ScCo6Pt7Ge7 [R3] was studied in ML-r2SCAN, where its bulk elastic modulus equals 171 GPa. Within ML-r2SCAN, ZrZn2Cu2O4 [R-3m, rhombohedral] is found to have a modulus of rigidity of 33.8 GPa. ZnSiTeO6 [P321, trigonal] was studied in ML-r2SCAN, where its lattice contribution to the thermal conductivity at 300 K (directional average, single isotope per element, r2SCAN + BTE) equals 7.4 W/mK. Within ML-r²SCAN with HSE06 band edges, Zr on Pr's site in KPrP4O12 [P21] (remark: further charges may be stable; 4f levels left out) is found to have a (0/−) thermodynamic transition level above the valence band edge of 6.87 eV. Within ML-r²SCAN+rVV10, V4MoSe10 [Cm, monoclinic] is found to have a plasma frequency of 0.71 eV. Within ML-r2SCAN, Y2Rh2Ag3 [C2/m, monoclinic] is found to have a bulk elastic modulus of 103 GPa. Substitutional Sn on the Cs site in Cs2CuPS4 [Fddd, orthorhombic] was studied in ML-DD-RSH-CAM (remark: further charges may be stable), where its (+/0) thermodynamic transition level above the valence band edge equals 2.06 eV. CuScSiS4(100) surface [I-4, tetragonal] was studied in ML-r2SCAN, where its surface energy per unit area equals 0.39 J/m2. a tetragonal NaMgAs(001)/tetragonal BaWO4(001) stack was studied in ML-r²SCAN+rVV10 with HSE06 band edges, where its valence-band offset (NaMgAs minus BaWO4) equals 4.56 eV. ZrCd7Mg8Sn16Sb32 [P-4, tetragonal] was studied in ML-r²SCAN+rVV10, where its bulk elastic modulus equals 42.8 GPa. Within ML-r²SCAN+D3, a-Ge25Si8Sb30Se37 (remark: a learned potential made the glass) is found to have a form. energy of -0.07 eV atom⁻¹. Substitutional C on the As site in PtSi3As2 [P1, triclinic] was studied in ML-HSE06 (remark: further charges may be stable), where its (0/−) thermodynamic transition level above the valence band edge equals 0.00 eV.